Approximate values from a learned model.

With ML-HSE06, we obtain for Si0.76Y0.24O1.88 glass (remark: a learned potential made the glass) a predicted Eg (with band tails) of 5.9 eV.

Calculations on amorphous Si61Y32Al7 oxynitride with 30% N with ML-HSE06 (remark: a learned potential made the glass) yield a predicted Eg (with band tails) of 4.6 eV.

With ML-r2SCAN, we obtain for amorphous As87Sr13 oxide (remark: a learned potential made the glass) a predicted Eg (with band tails) of 3.1 eV.

Calculations on amorphous Ga32Si58Te10 with ML-HSE06 (remark: a learned potential made the glass) yield a predicted bandgap energy with band tails omitted of 1.9 eV.

With ML-HSE06, we obtain for a-As37Sb11Se15S37 (at.%) (remark: a learned potential made the glass) a predicted bandgap energy with band tails omitted of 2.3 eV.

Calculations on a-Ge6Si35Te25Se34 (at.%) with ML-HSE06 (remark: a learned potential made the glass) yield a predicted bandgap energy with band tails omitted of 2.2 eV.

With ML-r2SCAN, we obtain for amorphous Ge43Sc39La18 oxynitride with 27% N (remark: a learned potential made the glass) a predicted Eg (with band tails) of 3.1 eV.

With ML-HSE06, we obtain for a-(La2O3)0.307(SiO2)0.497(TiO2)0.196 (remark: a learned potential made the glass) a predicted Eg (with band tails) of 5.0 eV.

With ML-r²SCAN+D3, we obtain for amorphous Te13Se87 (remark: a learned potential made the glass) a predicted bandgap energy with band tails omitted of 1.4 eV.

With ML-HSE06, we obtain for a-Sb33Te35Se32 (at.%) (remark: a learned potential made the glass) a predicted bandgap energy with band tails omitted of 1.3 eV.

With ML-r2SCAN, we obtain for amorphous Si72Ta16La12 oxide (remark: a learned potential made the glass) a predicted Eg (with band tails) of 4.1 eV.

With ML-r²SCAN+D3, we obtain for a-Ga9Ge18Si11S62 (at.%) (remark: a learned potential made the glass) a predicted bandgap energy with band tails omitted of 2.3 eV.

With ML-r²SCAN+D3, we obtain for a-Ga16As12Te20Se52 (at.%) (remark: a learned potential made the glass) a predicted bandgap energy with band tails omitted of 1.2 eV.

Calculations on a-Al0.52Si0.43La0.05O1.47N0.163 with ML-HSE06 (remark: a learned potential made the glass) yield a predicted Eg (with band tails) of 4.8 eV.

Calculations on a-Ga7Si43Te50 (at.%) with ML-r²SCAN+D3 (remark: a learned potential made the glass) yield a predicted bandgap energy with band tails omitted of 1.3 eV.

Calculations on amorphous Si64Sr36 oxynitride with 20% N with ML-HSE06 (remark: a learned potential made the glass) yield a predicted Eg (with band tails) of 4.4 eV.

With ML-r2SCAN, we obtain for a-Ge0.63La0.29Ti0.08O1.067N0.525 (remark: a learned potential made the glass) a predicted Eg (with band tails) of 2.7 eV.

Calculations on amorphous La53Si27Y14Ti6 oxynitride with 31% N with ML-r2SCAN (remark: a learned potential made the glass) yield a predicted Eg (with band tails) of 2.8 eV.

With ML-r²SCAN+D3, we obtain for a-Sb13Te21Se66 (at.%) (remark: a learned potential made the glass) a predicted bandgap energy with band tails omitted of 1.0 eV.

Calculations on a-(SiO2)0.8(SrO)0.2 with ML-HSE06 (remark: a learned potential made the glass) yield a predicted Eg (with band tails) of 5.4 eV.

Calculations on a-Si0.52Sc0.23Al0.15La0.1O0.993N0.511 with ML-HSE06 (remark: a learned potential made the glass) yield a predicted Eg (with band tails) of 4.3 eV.

Calculations on a-Sr0.58Si0.42O0.71N0.473 with ML-r2SCAN (remark: a learned potential made the glass) yield a predicted Eg (with band tails) of 2.4 eV.

With ML-r2SCAN, we obtain for a-Si0.68Al0.23Ti0.09O1.694N0.127 (remark: a learned potential made the glass) a predicted Eg (with band tails) of 2.7 eV.

Calculations on a-Ge22Si33S45 (at.%) with ML-r²SCAN+D3 (remark: a learned potential made the glass) yield a predicted bandgap energy with band tails omitted of 1.8 eV.